- SrY5CoN6 (Pm): ML-r2SCAN meta-GGA formation energy per atom -1.5 eV atom⁻¹
- Ho3BiSeS (C2/m): ML-r²SCAN+rVV10 formation energy per atom -1.7 eV atom⁻¹
- C7H4ClFO (P21/c): ML-r²SCAN+rVV10 formation energy per atom -0.3 eV atom⁻¹
- K2NaZrS5 (Cmc21): ML-r²SCAN+rVV10 formation energy per atom -1.4 eV atom⁻¹
- Cs2HfI6 (Fm-3m): ML-r²SCANh formation energy per atom -1.5 eV atom⁻¹
- V2MnSi6 (P1): ML-r2SCAN meta-GGA formation energy per atom -0.3 eV atom⁻¹
- La10Al8SnGe (P-1): ML-r2SCAN meta-GGA formation energy per atom -0.5 eV atom⁻¹
- Ca3In4 (R-3): ML-r2SCAN meta-GGA formation energy per atom -0.5 eV atom⁻¹
- Ni2Pd5Al8 (Cmme): ML-r2SCAN meta-GGA formation energy per atom -0.8 eV atom⁻¹
- Na3GeSbSi3O12 (Cc): ML-HSE06 hybrid DFT formation energy per atom -2.3 eV atom⁻¹
- Ba5NbI5 (C2/m): ML-r²SCAN+rVV10 formation energy per atom -1.3 eV atom⁻¹
- Sc10Co10GaGe9 (Fmm2): ML-r2SCAN meta-GGA formation energy per atom -0.6 eV atom⁻¹